Machine-learning estimates, not calculations

tetragonal NbAs (001) on top of hexagonal Zr2InN (10-10) | estimated r²SCAN+rVV10 | ideal work of separation 2.02 J m⁻²